Machine-learning estimates, not calculations

Calculations on Sr_B-N_B in hexagonal boron nitride with ML-estimated HSE06 yield a binding energy Eb for (N_B–Sr_B)^{-} from N_B^{0} + Sr_B^{-} (energy cost of separating the pair) of 1.57 eV.
Calculations on Si on Be's site next to interstitial Ni in wurtzite BeO (space group P63mc) with estimated HSE06 (remark: shallow levels aren't counted) yield a trap level Et − Ev (4-/3-) of 9.06 eV.
With ML-predicted HSE06, we obtain for V_N-Ta_Ga in gallium mononitride (GaN) a binding energy Eb for (Ta_Ga–V_N)^{2+} from Ta_Ga^{+} + V_N^{+} (energy cost of separating the pair) of 0.16 eV.
Calculations on Mo_Si-Be_Si in 4H-carborundum (space group P6_3mc, hexagonal) with ML-predicted HSE06 yield a binding energy Eb for Fermi level at the conduction band minimum (energy cost of separating the pair) of -0.14 eV.
Calculations on N_Se-Ga_W in 2H-tungsten(IV) selenide (space group P6_3/mmc, hexagonal) with ML-estimated HSE06 yield a binding energy Eb for neutral defects (energy cost of separating the pair) of 0.29 eV.
Calculations on Cu_i-N_O in magnesium monoxide (MgO) with surrogate HSE06 yield a binding energy Eb for neutral defects (energy cost of separating the pair) of 4.77 eV.
With ML-estimated HSE06, we obtain for H_i-Mo_In in bixbyite diindium trioxide (space group Ia-3, cubic) a binding energy Eb for (Mo_In–H_i)^{3+} from Mo_In^{2+} + H_i^{+} (energy cost of separating the pair) of -0.63 eV.
Calculations on Li migration by the vacancy mechanism in C (space group Fd-3m) (diamond-cubic, on C's site, paired with a vacancy of C, charge +1) with estimated r2SCAN yield a migration barrier of 5.75 eV.
Calculations on Si_O-As_Hf in polar orthorhombic hafnium(IV) oxide (space group Pca2_1, orthorhombic) with ML-HSE06 (remark: shallow levels aren't counted) yield a trap level Et − Ev (+/3+) of 2.97 eV.
Calculations on Si_Sn-Na_Sn in α-tin(II) oxide with surrogate HSE06 yield a binding energy Eb for neutral defects (energy cost of separating the pair) of 0.3 eV.
Calculations on Se migration by the vacancy mechanism in GeO2 (space group P42/mnm) (rutile, on O's site, paired with a vacancy of O, charge 0) with ML-estimated r2SCAN yield a migration barrier of 3.56 eV.
With ML-predicted HSE06, we obtain for Ru migration by the interstitial mechanism in TiO2 (space group P42/mnm) (rutile, charge +3) a migration barrier of 2.09 eV.